Estimates, from a fitted model

For each compound: ML-estimated lattice constant a [nm]; ML-estimated melting point [K]; ML-estimated atomic volume [Å³]; ML-estimated room-temperature thermal conductivity [W/(m K)]
tetragonal RbBa2Br5 (rubidium barium bromide) (space group I4/mcm, #140): 0.847, 994, 36, 0.66
trigonal Rb2PtN2 (rubidium platinum nitride) (space group P-3m1, #164): 0.5999, 960, 23, 2.46
hexagonal TaFeAl intermetallic (space group P63/mmc, #194): 0.5174, 1917, 14.3, 8.1
cubic Mn4N0.76P0.04 (space group Pm-3m, #221): 0.4042, 1447, 11.8, 10.8
tetragonal SmAl2Mg5 intermetallic (space group I4/mmm, #139): 0.784, 1087, 22, 27.3
La3Fe5O12 garnet: 1.229, 1810, 12.9, 4.71
tetragonal TbIrSi3 (terbium iridium silicide) (space group I4mm, #107): 0.4127, 1834, 16.9, 20.9
tetragonal ErFe2N2 (erbium iron nitride) (space group P4/mbm, #127): 0.3732, 1820, 11.6, 10.3
hexagonal ordered Rb1.5Na4.5Ti (space group P63/m, #176): 0.938, 453, 45, 13.4
LaFe4.5675Ga1.5225 (space group Pm-3m): 0.5921, 1416, 15.7, 7.8
tetragonal Pr26Os1.6Ru6.4In9 intermetallic (space group P4/mbm, #127): 1.340, 1079, 28, 0.72
rhombohedral Bi2Se1.66Te1.34 (space group R-3m, #166): 0.4221, 922, 31, 1.06
tetragonal HfSi4Ir2 (space group P4/ncc, #130): 0.677, 1979, 15.0, 6.9
tetragonal K2SnHgS4 (potassium tin mercury sulfide) (space group I-42m, #121): 0.778, 1008, 26, 0.84
cubic Mn2.02Al0.1808V1.076Sn0.7232 intermetallic (space group Fm-3m, #225): 0.6103, 1438, 14.4, 5.2
cubic Gd4RuRh intermetallic (space group F-43m, #216): 1.060, 1170, 25, 3.03
hexagonal DyPt4In4 intermetallic (space group P63/mmc, #194): 0.6113, 1587, 19.6, 29.2
trigonal TlGaTe2O8 (space group P-3m1, #164): 0.6217, 1210, 14.5, 2.76
rhombohedral Al3CrSb2H6O14 (space group R-3m, #166): 0.650, 1298, 9.1, 3.71
cubic Hg6Bi5Cl7 (mercury bismuth chloride) (space group Pa-3, #205): 0.873, 587, 28, 1.45
cubic Zn0.99Cd0.01S (zinc cadmium sulfide) (space group F-43m, #216): 0.5464, 1886, 19.8, 14.1
hexagonal YbSiSn (space group P63mc, #186): 0.4344, 1304, 23, 18.8
rhombohedral RbZnF6 (rubidium zinc fluoride) (space group R-3, #148): 0.694, 482, 15.4, 1.24
Na2SrMn(PO4)2 (space group P-3m1): 0.6163, 1379, 12.3, 1.80
cubic TaC0.752Si0.188 (space group Fm-3m, #225): 0.4377, 3070, 12.1, 19.7
Ho8P (space group P42/mnm): 1.023, 1573, 29, 1.88
BaMnPCl (space group P4/nmm): 0.4362, 1366, 25, 3.04
hexagonal Fe5HO8 (space group P63mc, #186): 0.6203, 1460, 9.9, 6.8
cubic LaInMn2 intermetallic (space group Fm-3m, #225): 0.687, 1332, 22, 2.42
Y2ZnGe2 (space group P4/mbm): 0.723, 1799, 21, 14.9
CaBaSi (space group P-62m): 0.640, 1442, 33, 1.24
cubic Tm0.5Pr0.5Sb2 (thulium praseodymium antimonide) (space group Fd-3m, #227): 0.687, 1446, 28, 7.3